# Output of a DFT surrogate

[ML-r2SCAN] KBaPrWO6 in F-43m, at 300 K: isotopically pure lattice thermal conductivity = 1.86 W/m·K
[ML-r²SCAN+rVV10] MgAl2SnP4 in I-42m: isotopically pure average lattice thermal conductivity at 300 K (r2SCAN, BTE) = 28.9 W/m·K